compound  symmetry  case  method  remark  result
SrBi₆O₄(PO₄)₄  #2  lanthanum incorporated on the strontium sublattice (La(Sr)), in the growth that favours it most  ML-r²SCAN with HSE06 band edges  further charges may be stable  defect formation energy at mid-gap -0.63 eV
a-Ge₀.₅₂Se₀.₂₅Te₀.₁₉S₀.₀₄  -  -  ML-r²SCAN with HSE06's shift  a learned potential made the glass; this method failed a lab check  predicted Tauc gap energy ET 0.53 eV
bcc W(100) on Ca₂Al₂O₅(110)  -  -  ML-r²SCAN+rVV10 with HSE06 band edges  this method failed a lab check  Schottky barrier to the conduction band 1.91 eV
francium silver hafnium selenide Fr₂Ag₂HfSe₄  #21  -  ML-r²SCAN+rVV10  -  bulk modulus K 25.8 GPa
IrSi on a ZnO(0001) substrate  -  -  ML-r2SCAN meta-GGA  -  interface energy E_int 0.63 J/m2
Y4Mg3Ge2AuO14  P-1  at 300 K  ML-r2SCAN meta-GGA  -  κL (isotopically pure) 3.4 W m-1 K-1
RuCa on amorphous ZrO2 with 7 O/nm² between them  -  -  ML-r2SCAN meta-GGA  a learned potential made the glass  unrelaxed work of separation 3.11 J/m2
Au(111) on ZnAl2O4(001) (spinel structure)  -  -  ML-r²SCAN+rVV10 with HSE06 band edges  -  Schottky barrier to the conduction band 3.19 eV
Cu(100) on AlGaN₂(010) [wurtzite (10-10)], coincidence cell 4  -  -  ML-r²SCAN+rVV10 with HSE06 band edges  this method failed a lab check  Schottky barrier to the conduction band 2.24 eV
amorphous aluminum hafnium oxynitride (Al₀.₈₇Hf₀.₁₃O₁.₁₅₈N₀.₂₇₂)  -  -  ML-r²SCAN+rVV10  a learned potential made the glass  tensile modulus 172 GPa
Sr₂Y₂Nb₆In₂Al₂O₃  #139  -  ML-r2SCAN meta-GGA  -  modulus of rigidity 47.4 GPa
In₀.₇₅Al₀.₂₅As₀.₃₇₅Sb₀.₆₂₅/InAs heterojunction on AlP₀.₀₆₂₅Sb₀.₉₃₇₅(001)  -  -  ML-HSE06+SOC  this method failed a lab check  conduction-band edge of the second layer above that of the first layer -0.66 eV
C2/m Pt3Si(110) on R-3m Cs2O(0001)  -  -  ML-r²SCAN+rVV10 with HSE06 band edges  this method failed a lab check  Schottky barrier to the conduction band 1.69 eV
Hf-Nb-Zn compound Hf₂NbZn  #123  -  ML-r2SCAN meta-GGA  -  ΔHf -0.08 eV per atom
a-Se₀.₆₄Ge₀.₁₈S₀.₁₈  -  -  ML-HSE06 hybrid DFT  a learned potential made the glass  predicted band gap (tail states excluded) 2.51 eV
β-Ga₁.₅In₀.₅O₃/β-Al₁.₅In₀.₂₅Ga₀.₂₅O₃ heterojunction on β-Ga₂O₃(001)  -  -  an ML model of a dielectric-dependent hybrid+SOC  this method failed a lab check  valence-band edge of the first layer above that of the second layer 0.43 eV